Properties predicted by machine learning:

Task: estimate the ML-r²SCAN result for a (101)-oriented orthorhombic Nb6Mn5Fe surface in Immm.
Answer: work function Φ 3.80 eV

Q: What does ML-PBEsol give for the (110) surface of La2CrGa in Cmcm?
A: The work function Φ is 2.70 eV.

Q: What does ML-r²SCAN give for a (210)-oriented monoclinic PdSSi2 surface in P21/m?
A: The work function Φ is 4.87 eV.

Task: estimate the ML-PBEsol result for the (102) surface of Th2SiAl in P4/mmm.
Answer: work function Φ 3.47 eV

Q: What does ML-r²SCAN give for the (010) surface of Al2Ga2Ge3 in P21/c?
A: The work function Φ is 4.62 eV.

Q: What does ML-r²SCAN give for the (100) surface of Ti2GaSi in Pmc21?
A: The work function Φ is 4.14 eV.

Task: estimate the ML-r²SCAN result for a (211)-oriented tetragonal OMo4Si3 surface in I4/mcm.
Answer: work function Φ 4.49 eV

Q: What does ML-r²SCAN give for the (001) surface of Sn6As4Ir5 in P4?
A: The work function Φ is 4.67 eV.

Q: What does ML-r²SCAN give for a (001)-oriented tetragonal SrNiCuGa2 surface in I-4m2?
A: The work function Φ is 1.89 eV.

Q: What does ML-r2SCAN+rVV10 give for a (100)-oriented monoclinic PtAu2Sb4 surface in C2/m?
A: The work function Φ is 4.67 eV.

Q: What does ML-r²SCAN give for a (111)-oriented orthorhombic Mg13Ga16 surface in Pnma?
A: The work function Φ is 3.84 eV.

Task: estimate the ML-r²SCAN result for a (110)-oriented cubic NiGaAl surface in F-43m.
Answer: work function Φ 4.59 eV